Estimates, from a fitted model

For each compound: ML-estimated formation enthalpy [eV/at.]; ML-estimated atomic volume [Å³]
Zr₇Pb₃: -0.46 23
BaSe₀.₉₅S₀.₀₅: -2.33 36
Ga₂PtCl₈: -1.11 27
Co₃Sb: -0.04 13.3
NiCS₃: -0.22 16.6
Ga₂F₅: -2.83 12.6
H₃Sb: 0.28 17.6
Li₁₃.₉₅₇Ni₂.₄₆₃Ge₄: -0.33 14.5